Crystal	Symmetry	Theory	Result
Hf3Y4O12	P-1, no. 2	ML-HSE06 hybrid DFT	electronic permittivity 3.84
NbTaCu6Te8	P-4m2, no. 115	ML-HSEsol	electronic permittivity 8.2
K2GeOS2	Cmc21, no. 36	ML-r2SCAN meta-GGA	electronic permittivity by r2SCAN 3.22
RhLa2CaO6	P21/c, no. 14	ML-r2SCAN+U and HSE06	electronic permittivity 5.02
Os2BaO6	P-31m, no. 162	ML-HSE06, on the structure from r2SCAN	electronic permittivity 5.31
ZnSiO4H2	C2, no. 5	ML-r2SCAN meta-GGA	electronic permittivity by r2SCAN 2.55
Al5Ra3Ba2H25	P21, no. 4	ML-HSE06 hybrid DFT	electronic permittivity 3.56
La2NiMnO6	R-3	ML-HSE06 hybrid DFT	electronic permittivity 5.85
Zr3TeO8	P1, no. 1	ML-r2SCAN meta-GGA	electronic permittivity by r2SCAN 4.89
MnTa4Hf2Ba8O24	I-42m, no. 121	ML-HSE06, on the structure from r2SCAN+U	electronic permittivity 4.60
TaBeNF4	P4/nmm, no. 129	ML-r2SCANh	electronic permittivity 2.83
Ni3S4O10Br2	C2/m	ML-HSE06 hybrid DFT	electronic permittivity 3.31